A fitted model's guesses for materials that may not exist (not simulated directly).

Q: What does ML-r²SCAN give for the (101) face of SrIn<sub>11</sub> (I4<sub>1</sub>/amd)?
A: The E<sub>surf</sub> is 0.43 J/m^2.